Sc2TlCuI7 (No. 216) by ML-r2SCAN+rVV10 => formation energy per atom including spin-orbit coupling -1.03 eV/atom
kononovite (NaMg(SO4)F) by ML-r2SCAN+U shifted to the HSE06 gap => ideal PCE at 0.5 μm absorber thickness (direct transitions only) 0.0 %
Er3Mn2Pd7 (R-3m) by ML-r2SCAN meta-GGA (remark: 4f moments left out) => maximum on-site magnetic moment 4.0 Bohr magnetons
Ca3SiS5 (No. 186) by ML-HSE06 hybrid DFT => estimated direct gap Eg^dir 3.08 eV
calcium orthostannate (No. 8) by ML-r2SCAN meta-GGA => estimated volumetric deformation potential of the energy gap -6.25 eV
Sr2RhIr3Mn4 (No. 74) by ML-r2SCAN meta-GGA => ε2^inter(1 eV) 31.0
TlRhMo2O8 (No. 164) by ML-r2SCAN + SOC => spin-splitting coefficient αVB 0.0000 eV Å
ScIn2F7 (No. 8) by ML-r2SCAN shifted to the HSE06 gap => refractive index at 589 nm 1.70
Y3BiCl16O8 (No. 176) by ML-r2SCAN+rVV10 shifted to the HSE06 gap => direct absorption onset at α = 10 μm⁻¹ 4.01 eV
Nd3Si2O8Cl (No. 15), at 300 K by ML-r2SCAN meta-GGA => frequency at 50% cumulative lattice thermal conductivity 53.2 cm⁻¹
CaZr2O5 (No. 63), (111)-oriented surface, from the bulk band edges by ML-r2SCAN meta-GGA => CBM depth below vacuum 1.69 eV
Os3OF11 (No. 7) by ML-r2SCAN+U+rVV10 => c-axis hole effective mass 6.8 m_e